| crystal | space group | theory | crystal density [g/cc] |
|---|---|---|---|
| Sc2Hg2Se5 | Pmn21 | ML-r2SCAN+rVV10 | 6.41 |